# Output of a DFT surrogate for materials that may not exist (not calculations)

Q: What does ML-r2SCAN+rVV10 give for GaBSe$_2$ (11$\bar{2}$4) in P6$_3$mc, no. 186?
A: The surface energy is 0.6 J/m².